Estimates, from a fitted model

Columns: ML-estimated band-gap energy [eV]; ML-estimated thermal conductivity [W/(m K)]; ML-estimated Debye temperature [K]; ML-estimated bulk modulus B [GPa]; ML-estimated ΔH_f [eV/at.]
Lu0.17Nd0.83VO4: 3.6 6.3 396 119 -3.15
Si0.97P0.03 [No. 227]: 1.1 43.2 597 91 -0.05
Ag3AlSe3: 1.6 0.294 165 42.8 -0.46
BaCu2O6W: 2.2 1.86 330 88 -1.98
Cu(AlF4)F: 4.5 3.63 458 44.5 -3.02
In0.1Ga0.9As0.9Sb0.1: 1.0 7.7 317 70 -0.36
ZnSe0.46S0.54: 3.0 8.5 303 72 -0.97
Sr4.5Eu0.5S4Se: 2.9 2.47 284 53 -2.44
CaFe2OSe2: 1.1 1.94 259 53 -1.31
BaFe2Te4 [No. 62]: 0.19 1.35 165 24.3 -0.67
Gd2K2Se9Ta2: 1.4 0.84 163 28.9 -1.43
RuSi4: 0.65 10.4 577 158 -0.31
BGdO8P2: 7.5 4.31 513 97 -3.01
Ba3CoN3: 0.42 1.15 213 42.1 -0.69
K0.01Li0.99ScSiO4: 6.7 4.80 700 120 -3.34
Ba0.6Sr0.4Si2: 1.2 14.1 330 41.4 -0.46